Surrogate-model predictions (not calculations):

Task: estimate the ML-r2SCAN result for Zn5PPd10Pt (Pnma, no. 62).
Answer: shear modulus 50 GPa

Task: estimate the ML-r²SCAN with HSE06's shift result for amorphous In43Ta33Ti24 oxide (remark: a learned potential made the glass; this method failed a lab check).
Answer: predicted Tauc gap 4.13 eV

Q: What does ML-r2SCAN give for AlCsPoS (P21/c, no. 14)?
A: The electronic permittivity by r2SCAN is 4.54.

Q: What does ML-r2SCAN give for GaLaO3 (Imma, no. 74)?
A: The static permittivity is 30.3.